According to ML-r2SCAN+rVV10, a trigonal Si₃N₄(101̄0)/BiPO₄(101̄0) stack (remark: this method failed a lab check) has a work of separation per unit area of 1.95 J/m².
At the ML-r2SCAN+rVV10 level, a RbErS₂(0001)/body-centered cubic W(100) stack (remark: this method failed a lab check) shows a work of separation per unit area of 0.37 J/m².
At the ML-r2SCAN+rVV10 level, a SrO(100)/rhombohedral CuAlO₂(011̄2) stack (remark: this method failed a lab check) shows a work of separation per unit area of 0.83 J/m².
At the ML-r2SCAN+rVV10 level, a NaCl(100)/SrNb₄O₆(001) stack (remark: this method failed a lab check) shows a work of separation per unit area of 0.77 J/m².
At the ML-r2SCAN+rVV10 level, Fm-3m Rb2PtCl6(111) on P-3m1 ZrS2(0001) (remark: this method failed a lab check) shows a work of separation per unit area of 0.25 J/m².
At the ML-r2SCAN+rVV10 level, a LaH₂(111)/Rb₂S(111) stack (remark: this method failed a lab check) shows a work of separation per unit area of 0.24 J/m².
At the ML-r2SCAN+rVV10 level, Fm-3m BaF2(111) on Fd-3m La2Sn2O7(100) (remark: this method failed a lab check) shows a work of separation per unit area of 0.90 J/m².
According to ML-r2SCAN+rVV10, a hexagonal GaN(112̄0)/hexagonal CdSe(101̄0) stack (remark: this method failed a lab check) has a work of separation per unit area of 0.73 J/m².
According to ML-r2SCAN+rVV10, a cubic C(111)/GaSb(110) stack (remark: this method failed a lab check) has a work of separation per unit area of 3.00 J/m².
According to ML-r2SCAN+rVV10, Pnma PtSi(100) on P63/mmc YSF(0001) (remark: this method failed a lab check) has a work of separation per unit area of 0.81 J/m².
According to ML-r2SCAN+rVV10, a Rh(100)/orthorhombic perovskite BaTiO₃(010) stack (remark: this method failed a lab check) has a work of separation per unit area of 1.49 J/m².
According to ML-r2SCAN+rVV10, a SrSn(010)/ZnAs(001) stack (remark: this method failed a lab check) has a work of separation per unit area of 0.89 J/m².
At the ML-r2SCAN+rVV10 level, an Ir(100)/CaMgC₂O₆(213̄4) stack (remark: this method failed a lab check) shows a work of separation per unit area of 0.73 J/m².
At the ML-r2SCAN+rVV10 level, I4/mmm In(101) on Pna21 ZnGeN2(100) (remark: this method failed a lab check) shows a work of separation per unit area of 1.55 J/m².
At the ML-r2SCAN+rVV10 level, P21/c La2SiO5(100) on Pm-3m SrTiO3(110) (remark: this method failed a lab check) shows a work of separation per unit area of 1.06 J/m².
According to ML-r2SCAN+rVV10, a CsPbCl₃(100)/Bi₂Te₂Se(0001) stack (remark: this method failed a lab check) has a work of separation per unit area of 0.24 J/m².
At the ML-r2SCAN+rVV10 level, Cmcm LaRh(010) on I-42m Cu2WS4(001) (remark: this method failed a lab check) shows a work of separation per unit area of 1.06 J/m².
At the ML-r2SCAN+rVV10 level, a Pt₂Ge(101̄0)/FePt(101) stack (remark: this method failed a lab check) shows a work of separation per unit area of 3.56 J/m².
According to ML-r2SCAN+rVV10, a BiOBr(001)/Cu(100) stack, coincidence cell 3 (remark: this method failed a lab check) has a work of separation per unit area of 0.66 J/m².
According to ML-r2SCAN+rVV10, a Bi₂Al₄O₉(100)/cubic ZnS(110) stack (remark: this method failed a lab check) has a work of separation per unit area of 0.52 J/m².
At the ML-r2SCAN+rVV10 level, a TiAl(101)/AlN(101̄0) stack, coincidence cell 2 (remark: this method failed a lab check) shows a work of separation per unit area of 2.46 J/m².
At the ML-r2SCAN+rVV10 level, a monoclinic HfO₂(101̄)/PtF₄(100) stack (remark: this method failed a lab check) shows a work of separation per unit area of 1.60 J/m².
At the ML-r2SCAN+rVV10 level, an YGe(001)/As₂Te₃(100) stack (remark: this method failed a lab check) shows a work of separation per unit area of 1.05 J/m².
At the ML-r2SCAN+rVV10 level, Imm2 Cu2SnTe3(121) on P63/mmc Zr(0001) (remark: this method failed a lab check) shows a work of separation per unit area of 2.62 J/m².